Predictions of a model fitted to DFT for known or invented materials (not calculations):

AuCuLa$_2$ (P2$_1$/m, No. 11) by ML-r²SCAN → imaginary part of the interband dielectric function at 1.5 eV 22.5
InNiCoHf (F$\bar{4}$3m, No. 216) by ML-r²SCAN → imaginary part of the interband dielectric function at 1.5 eV 22.5
InAu$_3$Ir$_4$ (P4/mmm, No. 123) by ML-r²SCAN → imaginary part of the interband dielectric function at 1.5 eV 31.6
Au$_4$Ag$_3$Pd$_2$ (C2/m, No. 12) by ML-r²SCAN → imaginary part of the interband dielectric function at 1.5 eV 13.0
Mg2Se (I4/mmm) by ML-r²SCAN → imaginary part of the interband dielectric function at 1.5 eV 9.4
AuIrLaGe$_2$ (I$\bar{4}$m2, No. 119) by ML-r²SCAN → imaginary part of the interband dielectric function at 1.5 eV 13.6
NiTi$_{12}$GeSe$_4$S$_6$ (Pm, No. 6) by ML-r²SCAN+rVV10 → imaginary part of the interband dielectric function at 1.5 eV 22.5
Ga$_5$Au$_5$Mg$_2$ (C2/m, No. 12) by ML-r²SCAN → imaginary part of the interband dielectric function at 1.5 eV 32.0
Pd$_4$Hf$_3$As$_4$ (C2/c, No. 15) by ML-r²SCAN → imaginary part of the interband dielectric function at 1.5 eV 22.7
MoW$_6$Ta$_5$ (Cmmm, No. 65) by ML-r²SCAN → imaginary part of the interband dielectric function at 1.5 eV 23.5
Au$_2$Pd$_2$Ca$_3$Si$_4$ (Immm, No. 71) by ML-r²SCAN → imaginary part of the interband dielectric function at 1.5 eV 16.7
Nb6IrSn (Pm-3) by ML-r²SCAN → imaginary part of the interband dielectric function at 1.5 eV 50.2